Estimated by a model fitted to DFT

Formula  Method  Remark  Work of separation [J m⁻²]
InBi(102) (P4/nmm)/Fe2O3(01-12) (R-3c) interface  ML-predicted r2SCAN+rVV10  this method failed a lab check: work of separation  0.67
K3OI(100) (Pm-3m)/TmOI(001) (P4/nmm) interface  ML-predicted r2SCAN+rVV10  -  0.5
P-3m1 BaMg2As2(10-11) on R-3m NaLuS2(10-14)  ML-predicted r2SCAN+rVV10  -  0.55
LiRhO2(0001) (R-3m)/HgI2(001) (P42/nmc) interface  ML-predicted r2SCAN+rVV10  -  0.43
NbAu2(10-10) (P6/mmm)/ScPt3(100) (Pm-3m) interface  ML-predicted r2SCAN+rVV10  -  5.5
SrWO4(001) (I41/a)/BaSb2O6(10-12) (P-31m) interface  ML-predicted r2SCAN+rVV10  -  1.04
Ni2In3(01-11) (P-3m1)/PbBrF(001) (P4/nmm) interface  ML-predicted r2SCAN+rVV10  this method failed a lab check: work of separation  0.34
LaCu2(0001) (P6/mmm)/Ag3Sn(001) (Pmmn) interface  ML-predicted r2SCAN+rVV10  -  2.02
InGaSb2(112) (P-4m2) [zincblende (110)]/HfO2(110) (Pca21) interface  ML-predicted r2SCAN+rVV10  -  0.54
Pmmn Cu3Ge(001) on I4/mmm NbGa3(001)  ML-predicted r2SCAN+rVV10  -  2.67
Mo5Ge3(110) (I4/mcm)/NbAu2(10-10) (P6/mmm) interface  ML-predicted r2SCAN+rVV10  -  4.43
Li(110) on Mo2B(101) (CuAl2 structure)  ML-predicted r2SCAN+rVV10  this method has passed no lab check, and failed one on pairs that react  2.29
Ag(111) on RhSi(001) (FeSi structure)  ML-predicted r2SCAN+rVV10  this method has passed no lab check, and failed one on pairs that react  2.12
GaF3(10-14) (R-3c)/PbTe(100) (Fm-3m) interface  ML-predicted r2SCAN+rVV10  -  0.52
ScTe(10-13) (P63/mmc)/Fe(100) (Im-3m) interface  ML-predicted r2SCAN+rVV10  -  2.94
ScGe(010) (Cmcm)/Cu2S(101) (P43212) interface  ML-predicted r2SCAN+rVV10  this method failed a lab check: work of separation  1.69
Ni3Ge(110) (Pm-3m)/Mo2N(001) (I41/amd) interface  ML-predicted r2SCAN+rVV10  -  3.86
Fm-3m La(110) on F-43m InP(110)  ML-predicted r2SCAN+rVV10  this method failed a lab check: work of separation  2.24
Cr(100) (Im-3m)/Bi(01-15) (R-3m) interface  ML-predicted r2SCAN+rVV10  -  1.71
Sc(0001) in contact with Si-terminated V3Si(111)  ML-predicted r2SCAN+rVV10  this method has passed no lab check, and failed one on pairs that react  3.57
RuAl(110) (Pm-3m)/MgTe(10-10) (P63mc) interface  ML-predicted r2SCAN+rVV10  this method failed a lab check: work of separation  1.25
Pnma Pt2Ge3(100) on P-3m1 PdTe2(0001)  ML-predicted r2SCAN+rVV10  -  1.55
TiGe2(111) (Fddd)/MnSb(10-10) (P63/mmc) interface  ML-predicted r2SCAN+rVV10  -  1.52
SrPd2(100) (Fd-3m)/Nb3Sn(111) (Pm-3n) interface  ML-predicted r2SCAN+rVV10  -  2.68